Approximate values from a learned model for materials that may not exist (not simulated directly)

Calculations on HfTe2/ML ZrS3 with ML-r²SCAN+rVV10 yield an unrelaxed W_sep of 0.26 J m-2.